Sr(OCN)I (space group Pnma, no. 62) by ML-DFT (r2SCAN) (remark: without LO-TO splitting) → highest Γ-point phonon frequency 2288 1/cm
LaTeF (space group P4/nmm, no. 129) by ML-DFT (r2SCAN) (remark: without LO-TO splitting) → highest Γ-point phonon frequency 264 1/cm
LiHSeO$_4$ (space group P2$_1$/c, no. 14) by ML-DFT (r2SCAN) (remark: without LO-TO splitting) → highest Γ-point phonon frequency 3284 1/cm
HfW$_4$Te$_8$ (space group P6$_3$/mmc, no. 194) by ML-DFT (r2SCAN) (remark: without LO-TO splitting) → highest Γ-point phonon frequency 230 1/cm
In$_3$Ni$_3$Bi$_6$Ir$_3$O$_{23}$ (space group P$\bar{1}$, no. 2) by ML-DFT (r2SCAN) (remark: without LO-TO splitting) → highest Γ-point phonon frequency 675 1/cm
Ba$_2$(O$_2$)F$_2$ (space group C2/m, no. 12) by ML-DFT (r2SCAN) (remark: without LO-TO splitting) → highest Γ-point phonon frequency 880 1/cm
Sr$_2$UZrO$_6$ (space group P2$_1$/c, no. 14) by ML-hybrid DFT (HSE06) (remark: without LO-TO splitting) → highest Γ-point phonon frequency 724 1/cm
Bi$_2$MoO$_6$ (space group P$\bar{4}$2$_1$m, no. 113) by ML-hybrid DFT (HSE06) (remark: without LO-TO splitting) → highest Γ-point phonon frequency 923 1/cm
HgOF (space group P-1) by ML-DFT (r2SCAN) (remark: without LO-TO splitting) → highest Γ-point phonon frequency 1208 1/cm
Ca$_2$GeO$_4$ (calcium orthogermanate) (space group Fddd, no. 70) by ML-DFT (r2SCAN) (remark: without LO-TO splitting) → highest Γ-point phonon frequency 769 1/cm
Mg$_2$TeSe (space group Pna2$_1$, no. 33) by ML-r2SCAN+rVV10 (remark: without LO-TO splitting) → highest Γ-point phonon frequency 297 1/cm
NiTa$_2$S$_4$ (space group Imm2, no. 44) by ML-DFT (r2SCAN) (remark: without LO-TO splitting) → highest Γ-point phonon frequency 409 1/cm
LiMgSnSi$_2$N$_5$ (space group P2$_1$, no. 4) by ML-DFT (r2SCAN) (remark: without LO-TO splitting) → highest Γ-point phonon frequency 947 1/cm
CuMgSnVO6 (space group P-1) by ML-r2SCAN+U (remark: without LO-TO splitting) → highest Γ-point phonon frequency 809 1/cm
SrMo$_2$O$_3$(PO$_4$)(P$_2$O$_7$) (space group Cc, no. 9) by ML-r2SCAN+U (remark: without LO-TO splitting) → highest Γ-point phonon frequency 1191 1/cm
Ca$_2$Fe$_2$O$_7$ (space group P$\bar{1}$, no. 2) by ML-r2SCAN+U (remark: without LO-TO splitting) → highest Γ-point phonon frequency 825 1/cm
SrAl2Zn2SnO8 (space group C2/c) by ML-DFT (r2SCAN) (remark: without LO-TO splitting) → highest Γ-point phonon frequency 839 1/cm
Zn$_2$Fe$_3$RhO$_8$ (space group R$\bar{3}$m, no. 166) by ML-r2SCAN+U (remark: without LO-TO splitting) → highest Γ-point phonon frequency 659 1/cm
ZnScGaS4 (space group I-4) by ML-r2SCAN+rVV10 (remark: without LO-TO splitting) → highest Γ-point phonon frequency 382 1/cm
RbGaH4 (space group Pnma) by ML-DFT (r2SCAN) (remark: without LO-TO splitting) → highest Γ-point phonon frequency 1895 1/cm
SnLaO$_3$ (space group C2, no. 5) by ML-DFT (r2SCAN) (remark: without LO-TO splitting) → highest Γ-point phonon frequency 633 1/cm
MnIn$_2$GeO$_6$ (space group R3, no. 146) by ML-r2SCAN+U (remark: without LO-TO splitting) → highest Γ-point phonon frequency 652 1/cm
YC6N9 (space group P213) by ML-DFT (r2SCAN) (remark: without LO-TO splitting) → highest Γ-point phonon frequency 2447 1/cm
Rb$_3$As$_4$OBr$_6$F$_7$ (space group P1, no. 1) by ML-hybrid DFT (HSE06) (remark: without LO-TO splitting) → highest Γ-point phonon frequency 802 1/cm